Estimates, from a fitted model

# ML-estimated lattice constant a [Å]; ML-estimated enthalpy of formation [eV/atom]; ML-estimated Debye temperature Θ_D [kelvin]; ML-estimated thermal conductivity [W/(m K)]; ML-estimated volume per atom [Å³ per atom]
calcium magnesium phosphide CaMg₂P₂ (P3̄m1, no. 164) 4.27, -1.1, 469, 6.6, 21.7
Fe₂O₀.₇₂₁Nb₀.₀₀₁₆C₀.₁₅₇₄ (P3̄1m, no. 162) 5.44, -0.57, 367, 6.6, 10.71
Sr₆B₂Mo₃O₁₈ (R3̄m, no. 166) 7.7, -2.8, 362, 1.6, 13.45
gadolinium holmium tantalum oxide GdHoTa₂O₈ (I4₁/amd, no. 141) 5.97, -3.5, 400, 3.2, 12.70
Ia-3d Zn2Fe3Ge3O12 10.5, -1.8, 551, 5.0, 10.61
rubidium barium molybdenum oxide Rb₂BaMo₂O₈ (R3̄m, no. 166) 6.17, -2.4, 247, 1.4, 18.15
CaH₄N₂ (I4₁/amd, no. 141) 5.29, -0.58, 449, 6.5, 10.41
Fm-3m KSm3H10 7.0, -0.56, 363, 3.1, 12.40
Fe₁.₈₆Ni₀.₈₇Pd₀.₂₇As₀.₁₅P₀.₈₅ (I4̄, no. 82) 9.8, -0.38, 373, 4.1, 12.00
P-43m TaSr3S4 7.2, -2.0, 271, 1.8, 24.6
indium neodymium sulfide InNdS₃ (P6₁, no. 169) 6.4, -1.6, 276, 1.1, 22.3
Br₃IrOs₆ (R3̄c, no. 167) 4.39, 0.02, 218, 13, 18.34
magnesium gadolinium oxide MgGd₂O₄ (I4₁/amd, no. 141) 5.40, -3.6, 436, 3.3, 13.19
La₂Br₂Te (R3̄m, no. 166) 4.38, -2.0, 157, 7.9, 33.5
Ba₇F₁₂I₂ (P6̄, no. 174) 6.7, -3.9, 242, 1.7, 21.1
Sr₂CaCu₂Bi₂Se₀.₁₅O₇.₈₅ (I4/mmm, no. 139) 4.22, -1.9, 319, 1.6, 14.68
Ba₂Bi₀.₉₅La₀.₀₅SbO₆ (R3̄, no. 148) 6.3, -2.3, 355, 1.6, 15.75
chromium manganese oxide Cr₂Mn₂O₇ (Fd3̄m, no. 227) 9.0, -2.1, 558, 5.6, 10.66
calcium lanthanum iron oxide CaLaFeO₄ (I4/mmm, no. 139) 3.95, -3.0, 466, 3.9, 13.05
P4/mbm Mo2FeB1.75Si0.25 6.6, -0.42, 626, 20, 10.85
Cu₂Zn₀.₆₁Co₀.₃₉SnS₄ (I4̄, no. 82) 5.58, -0.54, 296, 2.6, 19.87
samarium rhenium germanide Sm₂Re₃Ge₅ (P4/mnc, no. 128) 9.8, -0.48, 305, 3.9, 17.89
Gd₄B₁₃Co (P4/mnc, no. 128) 7.2, -0.61, 594, 11, 11.14
Li₅HTi₂N₄ (P4/ncc, no. 130) 5.70, -1.1, 651, 4.7, 9.48